Rough figures, taken from calculations and perturbed at random

Compound, Symmetry, System, Functional, Result
o-hafnium(IV) oxide, Pca21, fluorine-on-oxygen substitution paired with a missing oxygen atom, approximate HSE, binding energy (positive if they attract) (F_O(+1) + v_O(-2) → F_O–v_O(-1)) 0.34 eV
alpha-aluminum(III) oxide, -, calcium-on-aluminum substitution paired with a missing oxygen atom, approximate HSE, binding energy (positive if they attract) (between neutral defects) 4.2 eV
4H-carborundum, -, chlorine-on-carbon substitution paired with the oxygen interstitial, approximate HSE, binding energy (positive if they attract) (Cl_C(+1) + O_i(0) → Cl_C–O_i(+1)) 3.29 eV